an InxGa1−xAs (x = 0.4375)/Hg0.1875Zn0.4375Mg0.375S0.0625Se0.5Te0.4375 heterostructure, strained to CdS (001) was studied in ML-HSE06 with spin–orbit coupling (remark: this method failed a lab check), where its hole barrier from the first layer into the second equals 0.4 eV. Within ML-HSE06 with spin–orbit coupling, Al0.4375Ga0.5625As0.0625Sb0.9375/Hg0.1875Mg0.8125S0.4375Te0.5625 on GaSb(110) (remark: this method failed a lab check) is found to have a hole barrier from the first layer into the second of 1.3 eV. Within ML-HSE06 with spin–orbit coupling, In0.3125Al0.3125Ga0.375As/InP on InAs(110) (remark: this method failed a lab check) is found to have a hole barrier from the first layer into the second of 0.3 eV. Within ML-HSE06 with spin–orbit coupling, a ZnxCd1−xSe (x = 0.4375)/InxAl1−xAs (x = 0.3125) heterostructure, strained to GaAs (110) (remark: this method failed a lab check) is found to have a hole barrier from the first layer into the second of -0.6 eV. Within ML-HSE06 with spin–orbit coupling, an InxAl1−xP (x = 0.5625)/AlxGa1−xAs (x = 0.9375) heterostructure, strained to AlP (110) (remark: this method failed a lab check) is found to have a hole barrier from the first layer into the second of -0.2 eV. Within ML-HSE06 with spin–orbit coupling, In0.4375Ga0.5625P/Hg0.25Zn0.375Mg0.375S0.4375Se0.5625 on GaAs(110) (remark: this method failed a lab check) is found to have a hole barrier from the first layer into the second of 0.6 eV. Within ML-HSE06 with spin–orbit coupling, an InxGa1−xAs (x = 0.5)/AlAs1−xSbx (x = 0.375) heterostructure, strained to InSb (001) (remark: this method failed a lab check) is found to have a hole barrier from the first layer into the second of 0.2 eV. InP/AlAs on In0.8125Ga0.1875P(001) was studied in ML-HSE06 with spin–orbit coupling (remark: this method failed a lab check), where its hole barrier from the first layer into the second equals 0.0 eV. an In0.875Ga0.125As0.625P0.375/InxAl1−xP (x = 0.75) heterostructure, strained to InP (001) was studied in ML-HSE06 with spin–orbit coupling (remark: this method failed a lab check), where its hole barrier from the first layer into the second equals 0.4 eV. Within ML-HSE06 with spin–orbit coupling, an AlP1−xSbx (x = 0.75)/In0.5Al0.5As0.75Sb0.25 heterostructure, strained to GaSb (001) (remark: this method failed a lab check) is found to have a hole barrier from the first layer into the second of 0.1 eV. a ZnxCd1−xSe (x = 0.875)/AlAs heterostructure, strained to GaAs (001) was studied in ML-HSE06 with spin–orbit coupling (remark: this method failed a lab check), where its hole barrier from the first layer into the second equals -0.4 eV. an InxAl1−xN (x = 0.3125)/InxAl1−xN (x = 0.25) heterostructure, strained to ZnO (0001) was studied in ML-HSE06 with spin–orbit coupling (remark: this method failed a lab check), where its hole barrier from the first layer into the second equals 0.1 eV. Within ML-HSE06 with spin–orbit coupling, a GaAs1−xSbx (x = 0.6875)/AlSb heterostructure, strained to In0.25Al0.75Sb (001) (remark: this method failed a lab check) is found to have a hole barrier from the first layer into the second of 0.5 eV. Within ML-HSE06 with spin–orbit coupling, an In0.1875Al0.8125As0.5625P0.4375/GaAs1−xSbx (x = 0.25) heterostructure, strained to InP (001) (remark: this method failed a lab check) is found to have a hole barrier from the first layer into the second of -0.8 eV. Within ML-HSE06 with spin–orbit coupling, a GaAs1−xPx (x = 0.125)/AlSb heterostructure, strained to GaAs (001) (remark: this method failed a lab check) is found to have a hole barrier from the first layer into the second of -0.7 eV. Within ML-HSE06 with spin–orbit coupling, a HgxCd1−xS (x = 0.25)/GaAs1−xSbx (x = 0.5625) heterostructure, strained to Al0.6875Ga0.3125As (001) (remark: this method failed a lab check) is found to have a hole barrier from the first layer into the second of -1.7 eV.